# Machine-learning estimates for known or invented materials

When K2Cd2(SO4)3 (P213) is calculated with ML-HSE, the estimated energy band gap is 5.9 eV.

When LaAcO$_{2}$(O$_{2}$) (Cm, no. 8) is calculated with ML-HSE, the estimated energy band gap is 5.2 eV.

When Na$_{6}$Te$_{2}$Mo$_{4}$O$_{21}$ (P$\bar{1}$, no. 2) is calculated with ML-HSE, the estimated energy band gap is 4.4 eV.

When Cd2SbAs2I (C2/c) is calculated with ML-HSE, the estimated energy band gap is 1.5 eV.